Estimated by a model fitted to DFT

Within ML-HSE06, substitutional F on the N site next to Nb on the Si sublattice in Si2N2O (space group Cmc21) is found to have a neutral-state association energy of 1.14 eV. Cr at an interstitial site next to the Ti-on-Sn substitution in rutile SnO2 was studied in ML-HSE06 (remark: shallow levels aren't counted), where its energy of the +1/0 transition above the valence band top equals 2.71 eV. A nearest-neighbor pair of W in place of one Hf atom and Cd replacing a Hf atom in monoclinic HfO2 was studied in estimated HSE06 (remark: shallow levels aren't counted), where its transition level below conduction band (+2/+1) equals 5.09 eV. Within surrogate HSE06, a Ge_Zr substitution paired with P replacing a Zr atom in Hf0.5Zr0.5O2 in hafnia's polar orthorhombic form, with Hf and Zr in alternate (001) planes (remark: shallow levels aren't counted) is found to have a +1/-1 ionization level above the VBM of 4.03 eV. Within ML-predicted r2SCAN, Sr in interstitial configuration in charge state +2 in Al2O3 (space group C2/m) (θ-phase) is found to have a migration barrier of 1.08 eV. The In_Si-V_Si pair carrying total charge +1 in 3C-SiC was studied in ML-HSE06, where its long-range migration barrier equals 7.33 eV. Within surrogate HSE06, Hf replacing a Ca atom beside As in place of one F atom in CaF2 (space group Fm-3m) is found to have an energy released by the reaction As_F(+2) + Hf_Ca(+2) → As_F–Hf_Ca(+4) of -0.67 eV. A nearest-neighbor pair of Ge replacing a Zn atom and a F atom occupying a Te site in zinc-blende ZnTe was studied in ML-predicted HSE06, where its binding energy associated with F_Te(+1) + Ge_Zn(+2) → F_Te–Ge_Zn(+3) equals -0.51 eV. N on O's site next to Nb on La's site in hexagonal La2O3 (space group P-3m1) was studied in ML-estimated HSE06, where its binding energy for E_F pinned at the conduction band's bottom equals 0.24 eV. Within ML-estimated HSE06, Mn on Mg's site next to Na on Mg's site in rock-salt MgO (remark: shallow levels aren't counted) is found to have a ε(+2/+1) referenced to the valence band edge of 0.64 eV. Within ML-predicted HSE06, Ba on Zr's site next to interstitial Cu in monoclinic ZrO2 (space group P21/c) (remark: shallow levels aren't counted) is found to have a +2/+1 ionization level above the VBM of 1.14 eV. Within ML-HSE06, a complex of a B_Be substitution and substitutional Hf on the Be sublattice in wurtzite BeO (space group P63mc) is found to have an energy released by the reaction B_Be(-1) + Hf_Be(0) → B_Be–Hf_Be(-1) of 2.41 eV. Within ML-estimated HSE06, a complex of an Al_B substitution and I substituting for N in bulk hexagonal BN (remark: shallow levels aren't counted) is found to have a transition level above valence band (0/-1) of 4.6 eV. Within estimated HSE06, a nearest-neighbor pair of interstitial Ni and substitutional C on the Ga sublattice in wurtzite GaN (space group P63mc) is found to have a binding energy of the complex formed via C_Ga(+1) + Ni_i(+2) → C_Ga–Ni_i(+3) of 0.31 eV. Within ML-HSE06, a Sn_Ga substitution next to strontium on the gallium site in beta-Ga2O3 (space group C2/m) is found to have a binding energy of the pair in charge state 0 of 0.37 eV. Be on Mo's site next to interstitial H in 2H-MoS2 (space group P63/mmc) was studied in ML-HSE06, where its association energy for Be_Mo(-2) + H_i(0) → Be_Mo–H_i(-2) equals 1.76 eV.